According to ML-HSE06, C13H14O3S (P-1) has a predicted VBM–CBM gap of 4.32 eV. At the ML-HSE06 level, InAuS (Pnma) shows a predicted VBM–CBM gap of 1.02 eV. At the ML-HSE06 level, GaNi2SnSb (P4/nmm) shows a predicted VBM–CBM gap of 0.00 eV. At the ML-HSE06 level, HfNbONS2 (P2_1) shows a predicted VBM–CBM gap of 2.31 eV. At the ML-HSE06 level, KN5 (Pmc2_1) shows a predicted VBM–CBM gap of 5.70 eV. According to ML-HSE06, Tb2Lu2ScCd15Ru2 (Amm2) (remark: 4f levels left out) has a predicted VBM–CBM gap of 0.00 eV. At the ML-HSE06 level, Sc6As2S (P-62m) shows a predicted VBM–CBM gap of 0.00 eV. According to ML-HSE06, La3NiSc3TiO12 (Ia-3) has a predicted VBM–CBM gap of 4.14 eV. According to ML-GW (G₀W₀@r2SCAN), MoSb2O6 (P-31m) has a predicted VBM–CBM gap of 1.06 eV. According to ML-HSE06, TiSn3O8 (Pmma) has a predicted VBM–CBM gap of 3.52 eV. According to ML-HSE06, NaGdGe38Se8S32 (P-1) has a predicted VBM–CBM gap of 1.62 eV. According to ML-HSE06, Ba3TiRuO7 (I4mm) has a predicted VBM–CBM gap of 0.10 eV. According to ML-HSE06, Ba3Sr3Sb2N2 (P6_3/mmc) has a predicted VBM–CBM gap of 1.31 eV. According to ML-HSE06, MgGa2SiO6 (Aem2) has a predicted VBM–CBM gap of 4.99 eV. According to an ML model of an optimally tuned hybrid with spin-orbit coupling, AgHg2InS4 (Cm) has a predicted VBM–CBM gap of 0.86 eV. According to ML-GW (G₀W₀@r2SCAN), PbIr4S8 (P2_1/c) has a predicted VBM–CBM gap of 1.06 eV. At the ML-HSE06 level, Hf2N2O (P-3m1) shows a predicted VBM–CBM gap of 2.50 eV. According to ML-HSE06, K3Ta3O6(BO3)2 (P-62m) has a predicted VBM–CBM gap of 4.20 eV. At the ML-HSE06 level, Na7Al2Sb5 (P2_1/m) shows a predicted VBM–CBM gap of 0.84 eV. According to ML-HSE06, CuIn2O6 (P321) has a predicted VBM–CBM gap of 0.68 eV. At the ML-HSE06 level, SnPSe2 (P2_1/m) shows a predicted VBM–CBM gap of 0.16 eV. At the ML-HSE06 level, RbLiPtF6 (P312) shows a predicted VBM–CBM gap of 5.13 eV. At the ML-HSE06 level, La2InGaO6 (P21/c) shows a predicted VBM–CBM gap of 5.01 eV. At the ML-HSE06 level, Mg2FeRu3Os2Si8 (P-1) shows a predicted VBM–CBM gap of 0.77 eV. At the ML-HSE06 level, Ba5Tl3O (P4/nmm) shows a predicted VBM–CBM gap of 0.00 eV. According to an ML model of an optimally tuned hybrid with spin-orbit coupling, Si2O3Cl2 (R-3) has a predicted VBM–CBM gap of 9.85 eV. According to ML-HSE06, Li2YCl5 (Pnma) has a predicted VBM–CBM gap of 6.11 eV. At the ML-HSE06 level, HgTeS3 (R3c) shows a predicted VBM–CBM gap of 2.00 eV. According to ML-DD-r2SCANH with spin-orbit coupling, Cs2ReN3 (Cc) has a predicted VBM–CBM gap of 3.34 eV. At the ML-HSE06 level, Li4NiSO6 (C2) shows a predicted VBM–CBM gap of 5.01 eV. According to ML-HSE06, SrLaZnNbN4 (I-4) has a predicted VBM–CBM gap of 3.08 eV. At the ML-DD-r2SCANH with spin-orbit coupling level, GdInO3 (P-31m) shows a predicted VBM–CBM gap of 4.67 eV.